Surrogate-model predictions

compound, functional, remark, interface separation energy [J/m2]
antifluorite Rh2P(110)/orthorhombic Pt2Ge3(100) stack, ML-predicted r2SCAN+rVV10, -, 2.61
Fm-3m ThN(100) on P6/mmm TaB2(10-11), ML-predicted r2SCAN+rVV10, -, 2.21
tetragonal Hf2Ge(101)/rhombohedral NaRhO2(10-14) stack, ML-predicted r2SCAN+rVV10, this method failed a lab check: work of separation, 2.6
bcc Mo(111)/scheelite-type CaZnF4(001) stack, ML-predicted r2SCAN+rVV10, this method failed a lab check: work of separation, 1.23
Td-WTe2(001)/fcc Ni(100) stack, ML-predicted r2SCAN+rVV10, -, 1.6
fcc Ag(100)/hexagonal perovskite Ba5Ta4O15(0001) stack, ML-predicted r2SCAN+rVV10, this method failed a lab check: work of separation, 0.53
hexagonal Zn(0001)/cubic Ca(100) stack, ML-predicted r2SCAN+rVV10, -, 1.52
perovskite KMgH3(110)/cubic Mg2Sn(110) stack, ML-predicted r2SCAN+rVV10, -, 1.05
orthorhombic AuSn4(110)/tetragonal HgCdTe2(100) [zincblende (110)] stack, ML-predicted r2SCAN+rVV10, this method failed a lab check: work of separation, 0.5
trigonal Sc2C(01-11)/zircon-type HfSiO4(101) stack, ML-predicted r2SCAN+rVV10, this method failed a lab check: work of separation, 2.01
bcc V(111)/cubic BaF2(111) stack, ML-predicted r2SCAN+rVV10, this method failed a lab check: work of separation, 1.39
δ-Ni2Si(100)/cubic TaIr3(110) stack, ML-predicted r2SCAN+rVV10, -, 4.6
Pm-3m ThRh3(100) on I-42d CdGeAs2(100), ML-predicted r2SCAN+rVV10, this method failed a lab check: work of separation, 3.39
cubic HfC(100)/trigonal TiTe2(0001) stack, ML-predicted r2SCAN+rVV10, -, 0.77
F-43m CdS(110) on Pm-3m KMgF3(100), ML-predicted r2SCAN+rVV10, -, 0.45
tetragonal CoGa3(100)/zinc-blende ZnTe(100) stack, ML-predicted r2SCAN+rVV10, this method failed a lab check: work of separation, 1.17